ML-r2SCAN+rVV10 with HSE06 band edges predicts that the germanium monosulfide (100) (Pnma)/tin tungstate (010) (Pnna) interface has a valence band step from SnWO4 to GeS of 0.53 eV.

ML-r2SCAN+rVV10 with HSE06 band edges predicts that Fm-3m Na2Te(111) on C2/c BiVO4(010) has a valence band step from BiVO4 to Na2Te of 2.09 eV.

ML-r2SCAN+rVV10 with HSE06 band edges predicts that the barium sulfide (100) (Fm-3m)/barium hydride (001) (Pnma) interface has a valence band step from BaH2 to BaS of 0.10 eV.

ML-r2SCAN+rVV10 with HSE06 band edges predicts that the potassium iodide (100) (Fm-3m)/aluminum arsenide (100) (F-43m) interface has a valence band step from AlAs to KI of -1.79 eV.

ML-r2SCAN+rVV10 with HSE06 band edges predicts that the Ba3As14(010) (P2_1/c)/lutetium oxide (100) (Ia-3) interface has a valence band step from Lu2O3 to Ba3As14 of 2.61 eV.

ML-r2SCAN+rVV10 with HSE06 band edges gives the RuIn3(001) (P4_2/mnm)/Ba3P4(010) (Fdd2) interface a valence band step from Ba3P4 to RuIn3 of 0.53 eV.

ML-r2SCAN+rVV10 with HSE06 band edges predicts that the RbNdO2(0001) (R-3m)/silica(001) (I-42d) interface, lattice match 3 (remark: 4f levels left out) has a valence band step from SiO2 to RbNdO2 of 5.42 eV.

ML-r2SCAN+rVV10 with HSE06 band edges predicts that Fm-3m CdO(100) on Cmcm InI(010) has a valence band step from InI to CdO of -1.39 eV.

ML-r2SCAN+rVV10 with HSE06 band edges gives the lead sulfide (100) (Fm-3m)/KAgO(101) (I4/mmm) interface a valence band step from KAgO to PbS of 1.35 eV.

ML-r2SCAN+rVV10 with HSE06 band edges predicts that Fm-3m CdF2(110) on F-43m GaAs(100) has a valence band step from GaAs to CdF2 of -4.79 eV.

ML-r2SCAN+rVV10 with HSE06 band edges predicts that the bismuth germanate (100) (I-43d)/HZO(001) (P-1) [baddeleyite (001)] interface has a valence band step from HfZrO4 to Bi4Ge3O12 of 0.33 eV.

ML-r2SCAN+rVV10 with HSE06 band edges gives the scandium niobate (110) (P2/c)/silicon(110) (Fd-3m) interface, lattice match 4 a valence band step from Si to ScNbO4 of -3.98 eV.

ML-r2SCAN+rVV10 with HSE06 band edges gives Pnma Li3PO4(101) on R-3c GaBO3(10-11) a valence band step from GaBO3 to Li3PO4 of 0.33 eV.

ML-r2SCAN+rVV10 with HSE06 band edges predicts that R-3m NaYS2(10-11) on R-3m Bi2GeTe4(0001) has a valence band step from Bi2GeTe4 to NaYS2 of -0.91 eV.

ML-r2SCAN+rVV10 with HSE06 band edges gives the strontium hydride bromide (001) (P4/nmm)/OsAl2(001) (I4/mmm) interface a valence band step from OsAl2 to SrHBr of -3.10 eV.

ML-r2SCAN+rVV10 with HSE06 band edges predicts that R-3m KHoS2(0001) on I-42d CuInSe2(101) (remark: 4f levels left out) has a valence band step from CuInSe2 to KHoS2 of 0.67 eV.